Machine-learning estimates, not calculations

{"compound": "titanium hydride (101)/Sr₃SnO(100)", "method": "ML-predicted r2SCAN+rVV10", "work of separation [J/m²]": 1.13}
{"compound": "InGaO₃(112̄0)/nickel oxide (100)", "method": "ML-predicted r2SCAN+rVV10", "work of separation [J/m²]": 1.3}
{"compound": "titanium aluminide (101)/hafnium silicate (110)", "method": "ML-predicted r2SCAN+rVV10", "remark": "this method failed a lab check: work of separation", "work of separation [J/m²]": 1.31}
{"compound": "I4/m Ti5Se4(100) on P6/mmm SrPd5(11-21)", "method": "ML-predicted r2SCAN+rVV10", "work of separation [J/m²]": 1.9}
{"compound": "tantalum disilicide (101̄0)/CuRhO₂(101̄4)", "method": "ML-predicted r2SCAN+rVV10", "remark": "this method failed a lab check: work of separation", "work of separation [J/m²]": 3.59}
{"compound": "I4/mcm Pt3Ge(101) on Cmc21 Mg2PN3(100)", "method": "ML-predicted r2SCAN+rVV10", "remark": "this method failed a lab check: work of separation", "work of separation [J/m²]": 1.68}
{"compound": "niobium pentoxide (100)/bismuth oxytelluride (112)", "method": "ML-predicted r2SCAN+rVV10", "work of separation [J/m²]": 0.51}
{"compound": "PbTi₃O₇(100)/barium fluoride (111)", "method": "ML-predicted r2SCAN+rVV10", "work of separation [J/m²]": 0.54}